Crystal & Theory & Remark & Density [g/cm³] \\
\hline
amorphous Si44Al33B23 oxynitride with 50% N & ML-r2SCAN+rVV10 & a learned potential made the glass & 2.73 \\
a-Si$_{17.9}$Al$_{12.8}$B$_{5.8}$O$_{63.6}$ & ML-r2SCAN+rVV10 & a learned potential made the glass & 2.35 \\
amorphous Al74Hf21Sr5 oxynitride with 46% N & ML-r2SCAN+rVV10 & a learned potential made the glass & 4.95 \\
amorphous Sb59Ge24Al17 oxide & ML-r2SCAN+rVV10 & a learned potential made the glass & 5.09 \\
palladium-tantalum amorphous alloy (59 at.% Pd and 41 at.% Ta) & ML-r²SCAN & a learned potential made the glass & 13.54 \\
a-La$_{21.4}$Si$_{17.5}$O$_{48.8}$N$_{12.2}$ & ML-r2SCAN+rVV10 & a learned potential made the glass & 5.02 \\
a-Hf$_{27.2}$Nb$_{3.6}$Ti$_{2}$O$_{67.3}$ & ML-r2SCAN+rVV10 & a learned potential made the glass & 8.63 \\
amorphous aluminum-silicon-tellurium (23 at.% Al, 22 at.% Si and 55 at.% Te) & ML-r2SCAN+rVV10 & a learned potential made the glass & 4.31 \\